ML-DD-r²SCANH with spin-orbit coupling gives IrGeTe in P213 an excess of the least direct gap over the band gap by DD-r2SCANH of 0.199 eV.